# Values estimated by a neural network for real and hypothetical materials (not first-principles results)

compound & space group & system & method & remark & result \\
\hline
ZnCdO2 & I4/mmm & (001) surface, from the bulk band edges & ML-DFT-HSE06 & - & ionisation energy 5.47 eV \\
Cu$_{3}$Mn$_{3}$O$_{8}$ & R$\bar{3}$m & neutral V$_{O}$ center, O-rich limit & ML-DFT-r2SCAN & - & formation enthalpy 2.81 eV \\
Ta(110)/Pt$_{2}$Si(112) & - & - & ML-r2SCAN+rVV10 & this method failed a lab check & work of interfacial separation per unit area 4.42 J/m² \\
BaAgAsS$_{3}$ & P2$_{1}$3 & - & ML-r2SCAN+rVV10 & - & lattice contribution to the thermal conductivity at 300 K (directional average, single isotope per element, r2SCAN + BTE) 0.42 W/(m K) \\